Sr2BiMn3O8 (P4/mmm) was studied in ML-r2SCAN+U, where its vibrational free energy (600 K) equals -73 meV/atom.

Within ML-r2SCAN, Ta4NbSc (#12) is found to have an interband ε2 (1.5 eV) of 23.2.